Values estimated by a neural network (not simulated directly):

We ran ML-RPBE on the (310) face of cubic Rb$_{2}$Sn$_{2}$Te$_{3}$ (space group I2$_{1}$3) and found that its RPBE adsorption energy of C is 4.74 eV.
We ran ML-RPBE on the (011) surface of Zr3Ni4Ge4 (space group Immm) and found that its RPBE adsorption energy of O is -1.26 eV.